# A fitted model's guesses (not calculations)

ML-r2SCAN+rVV10 predicts that Ac(OH)2·H2O (Pmc21) (remark: without LO-TO splitting) has a top zone-centre optical mode of 3775 cm^-1.

ML-r2SCAN meta-GGA gives C5H8N4OS (P21/c) (remark: without LO-TO splitting) a top zone-centre optical mode of 3354 cm^-1.